Source of all values: a machine-learned model estimating the named method's output, not calculations or measurements. Some random noise has been added.

This section concerns the Sn (100)/OsB2 (210) (ruthenium diboride type) interface with F at an areal density of 5.0 nm^-2 (remark: this method has passed no lab check, and failed one on pairs that react), whose relaxed separation energy per unit area in ML-estimated r2SCAN+rVV10 is 1.3 J m⁻².
For reference, the ML-estimated r2SCAN bulk-to-interface segregation energy for the a-Ta0.7La0.3O2.2/Si (001) heterointerface hosting Te occupying one Si site (remark: an idealized interface; a learned potential made the glass) is -2.21 eV.
Method: ML-estimated r2SCAN+rVV10; property: work of separation (relaxed separated slabs minus the joined interface, per unit area, with the impurity on its preferred side); structure: Ag (111) on Ta-ended TaN (10-11) (tungsten carbide structure) with a sheet density of 7.1e14 H atoms per cm² between them (remark: this method has passed no lab check, and failed one on pairs that react); value: 1.6 J m⁻².
The ML-estimated r2SCAN functional places the relaxed film-substrate work of separation for an interface holding Cl at 0.61 monolayer coverage between Ag (111) and SrO (001) (rock salt type) (remark: not checked against measurements) at 0.7 J m⁻².
Within the ML-estimated r2SCAN approximation, the energy of segregation (dopant at the optimal interface site minus dopant in the semiconductor) for the P-on-Si substitution placed at the GdSi-on-SiGe (110) interface (remark: an idealized interface) takes the value -1.0 eV.
In the ML-estimated HSE06 description of the Ni interstitial paired with the Zr interstitial (Ni$_{i}$–Zr$_{i}$) in 4H-CSi (P6$_{3}$mc), the binding energy (positive if they attract) (between neutral defects) is about 2.40 eV.
The ML-estimated HSE06 value of the binding energy Eb (neutral defects, positive if bound) for interstitial C next to interstitial Mn in alpha-SnO (P4/nmm) is 1.3 eV.
The ML-estimated r2SCAN number for the relaxed work of separation of an interface holding H at 9.1 atoms per nm² between Au (111) and V-ended SrVO3 (001) (cubic perovskite type) (remark: not checked against measurements) is 0.01 J m⁻².
